# Neural-network predictions for materials that may not exist

## film of KMgF3(100) on cubic CuI(111)B, fit 3
ML-r²SCAN+rVV10 with HSE06 band edges results
VBO (KMgF3 − CuI): -4.0 eV

## film of Cs2PtCl6(111) on YI3(0001)
ML-r²SCAN+rVV10 with HSE06 band edges results
VBO (Cs2PtCl6 − YI3): -0.8 eV

## Fm-3m NdN(100) on C2/c CaGa4O7(110)
ML-r²SCAN+rVV10 with HSE06 band edges results
remark: 4f levels left out
VBO (NdN − CaGa4O7): 3.0 eV

## film of AlGaAs2(100) [zincblende (110)] on AlP(100)
ML-r²SCAN+rVV10 with HSE06 band edges results
VBO (AlGaAs2 − AlP): 0.9 eV

## Pm-3m BaZrO3(100) on I4/mmm PbF4(001)
ML-r²SCAN+rVV10 with HSE06 band edges results
VBO (BaZrO3 − PbF4): 2.8 eV

## P-3m1 La2O2S(0001) on R-3 MgTiO3(0001)
ML-r²SCAN+rVV10 with HSE06 band edges results
VBO (La2O2S − MgTiO3): 1.7 eV

## R-3m Al4C3(0001) on I-42d CuInTe2(103)
ML-r²SCAN+rVV10 with HSE06 band edges results
VBO (Al4C3 − CuInTe2): -0.5 eV

## Fd-3m Ge(100) on I4/mmm Rb2HgO2(001)
ML-r²SCAN+rVV10 with HSE06 band edges results
VBO (Ge − Rb2HgO2): 1.1 eV

## film of Cu3TaS4(110) on GaAs(110)
ML-r²SCAN+rVV10 with HSE06 band edges results
VBO (Cu3TaS4 − GaAs): -0.7 eV

## R-3 MgPSe3(0001) on P21/m HfSe3(001)
ML-r²SCAN+rVV10 with HSE06 band edges results
VBO (MgPSe3 − HfSe3): -0.9 eV

## film of YScO3(110) on tetragonal GeO2(110)
ML-r²SCAN+rVV10 with HSE06 band edges results
VBO (YScO3 − GeO2): 0.0 eV

## film of Ga2Se3(010) on MgPSe3(0001)
ML-r²SCAN+rVV10 with HSE06 band edges results
VBO (Ga2Se3 − MgPSe3): 1.0 eV

## film of YOF(0001) on monoclinic Ga2O3(100)
ML-r²SCAN+rVV10 with HSE06 band edges results
VBO (YOF − Ga2O3): 0.2 eV

## film of RbTmS2(0001) on BaSe(100)
ML-r²SCAN+rVV10 with HSE06 band edges results
remark: 4f levels left out
VBO (RbTmS2 − BaSe): 2.2 eV

## film of YCuO2(10-10) on SiO2(110) (I-42d), fit 2
ML-r²SCAN+rVV10 with HSE06 band edges results
VBO (YCuO2 − SiO2): 3.2 eV

## I4/mmm Li2CN2(101) on P21/c Ba2TiO4(10-1)
ML-r²SCAN+rVV10 with HSE06 band edges results
VBO (Li2CN2 − Ba2TiO4): 1.2 eV

## P21/m ZrSe3(001) on I4/mmm Ca4P2O(001), fit 2
ML-r²SCAN+rVV10 with HSE06 band edges results
VBO (ZrSe3 − Ca4P2O): -0.3 eV

## film of monoclinic BiVO4(010) on IrP3(100)
ML-r²SCAN+rVV10 with HSE06 band edges results
VBO (BiVO4 − IrP3): -2.9 eV

## P21/m HfS3(001) on P-3m1 HfSe2(0001)
ML-r²SCAN+rVV10 with HSE06 band edges results
VBO (HfS3 − HfSe2): -0.8 eV

## Pbam Bi2Al4O9(010) on Pm-3m BaZrO3(110)
ML-r²SCAN+rVV10 with HSE06 band edges results
VBO (Bi2Al4O9 − BaZrO3): 0.0 eV

## film of BaAgSb(10-10) on PbZrO3(011)
ML-r²SCAN+rVV10 with HSE06 band edges results
VBO (BaAgSb − PbZrO3): 3.2 eV

## film of Lu2Si2O7(110) on trigonal SiO2(10-10)
ML-r²SCAN+rVV10 with HSE06 band edges results
VBO (Lu2Si2O7 − SiO2): 0.6 eV

## film of BP(110) on NiO(100)
ML-r²SCAN+rVV10 with HSE06 band edges results
VBO (BP − NiO): 0.7 eV

## film of CaS(100) on Xe(110)
ML-r²SCAN+rVV10 with HSE06 band edges results
VBO (CaS − Xe): 3.0 eV